# Predictions of a model fitted to DFT for possibly hypothetical materials

## SrIrZnIn (R3m, rhombohedral)
ML-DFT-r2SCAN results
interband imaginary permittivity ε″ at 1 eV: 27.2

## ScTi6Cu4Ni11 (Fm-3m)
ML-DFT-r2SCAN results
Debye-averaged speed of sound: 3.01 km/s